Calculated results with some random noise added

baddeleyite-type hafnium oxide, silicon-carbon pair (Si_Hf–C_O) by approximate HSE06 (remark: C_O–Si_Hf(+6) has rearranged away from the named sites; C_O–Si_Hf(+6) may not be converged) -> transition level ε(+6/+4) measured from the VBM 2.05 eV